Estimated by a model fitted to DFT

IrO₂ (110)/ZrS₂ (0001) interface by surrogate r2SCAN+rVV10 (remark: this method failed a lab check: work of separation) → work of separation W_sep 0.43 J/m²
Pb (001)/TaN (101̄0) (tungsten carbide structure) stack by surrogate r2SCAN+rVV10 (remark: this method has passed no lab check, and failed one on pairs that react) → work of separation W_sep 0.84 J/m²